Approximate values from a learned model for known or invented materials (not calculations)

When the (100) surface of HgZnSe2 in Pna21 (from the bulk band edges) is calculated with ML-r2SCAN+rVV10, the valence band maximum below the vacuum level is 5.6 eV.
When the (01-12) surface of BaMg2O3 in P-3m1 (from the bulk band edges) is calculated with ML-r2SCAN, the valence band maximum below the vacuum level is 3.7 eV.
We ran ML-HSE06 on the (010) surface of IrPSb in P2$_{1}$2$_{1}$2 (from the bulk band edges) and found that its valence band maximum below the vacuum level is 5.5 eV.
When the (100) surface of BiAsO3 in Pnma (from the bulk band edges) is calculated with ML-HSE06, the valence band maximum below the vacuum level is 6.2 eV.
When the (10-1) surface of Y2ZnHfO6 in P21/c (from the bulk band edges) is calculated with ML-HSE06, the valence band maximum below the vacuum level is 7.0 eV.
When the (110) surface of PdS$_{3}$Se in P2$_{1}$/m (from the bulk band edges) is calculated with ML-HSE06, the valence band maximum below the vacuum level is 5.8 eV.
We ran ML-r2SCAN on the (10$\bar{1}$0) surface of GaO$_{4}$P in P6$_{2}$22 (from the bulk band edges) and found that its valence band maximum below the vacuum level is 9.1 eV.
When the (101) surface of O$_{4}$VY in I4$_{1}$/a (from the bulk band edges) is calculated with ML-r2SCAN, the valence band maximum below the vacuum level is 6.1 eV.
We ran ML-r2SCAN+U on the (110) surface of BaNpO4 in Pbcm (from the bulk band edges) and found that its valence band maximum below the vacuum level is 5.3 eV.
We ran ML-r2SCAN on the (110) surface of BaMn$_{3}$S$_{8}$SrZn$_{3}$ in C2/c (from the bulk band edges) and found that its valence band maximum below the vacuum level is 5.2 eV.
When the (10$\bar{1}$) surface of MgO$_{2}$ in C2/c (from the bulk band edges) is calculated with ML-HSE06, the valence band maximum below the vacuum level is 7.1 eV.
When the (010) surface of Na7NbP4 in Pmn21 (from the bulk band edges) is calculated with ML-HSE06, the valence band maximum below the vacuum level is 3.2 eV.
When the (120) surface of AsLi$_{2}$Na$_{2}$O$_{22}$P$_{6}$V$_{2}$ in P4$_{1}$ (from the bulk band edges) is calculated with ML-r2SCAN+U, the valence band maximum below the vacuum level is 6.8 eV.
We ran ML-HSE06 on the (11-20) surface of NaH3 in R-3m (from the bulk band edges) and found that its valence band maximum below the vacuum level is 6.2 eV.
We ran ML-r2SCAN+rVV10 on the (112) surface of ordered In$_{0.5}$Ga$_{0.5}$P in P$\bar{4}$m2 (from the bulk band edges) and found that its valence band maximum below the vacuum level is 5.4 eV.
We ran ML-HSE06 on the (012) surface of LaIn3Au3N3F30 in P21212 (from the bulk band edges) and found that its valence band maximum below the vacuum level is 10.6 eV.
We ran ML-HSE06 on the (30$\bar{1}$) surface of InSe$_{6}$Y$_{3}$ in P2$_{1}$/m (from the bulk band edges) and found that its valence band maximum below the vacuum level is 6.2 eV.
We ran ML-r2SCAN+rVV10 on the (011) surface of GaPt$_{2}$S$_{5}$Sb in Pnma (from the bulk band edges) and found that its valence band maximum below the vacuum level is 5.5 eV.
When the (11$\bar{2}$0) surface of AlAsCdS in R3m (from the bulk band edges) is calculated with ML-HSE06, the valence band maximum below the vacuum level is 6.0 eV.
We ran ML-r2SCAN on the (100) surface of Ba$_{3}$In$_{2}$O$_{11}$Zn$_{5}$ in F$\bar{4}$3m (from the bulk band edges) and found that its valence band maximum below the vacuum level is 4.1 eV.
When the (211) surface of Ag2MgSiSe2S2 in I-4m2 (from the bulk band edges) is calculated with ML-r2SCAN, the valence band maximum below the vacuum level is 5.8 eV.
When the (110) surface of CuO$_{4}$Re in I$\bar{4}$ (from the bulk band edges) is calculated with ML-r2SCAN, the valence band maximum below the vacuum level is 6.8 eV.
When the (001) surface of Ca2TiO4 in P4122 (from the bulk band edges) is calculated with ML-HSE06, the valence band maximum below the vacuum level is 5.8 eV.
When the (101) surface of SrNbO2N in Ima2 (from the bulk band edges) is calculated with ML-r2SCAN+U, the valence band maximum below the vacuum level is 4.7 eV.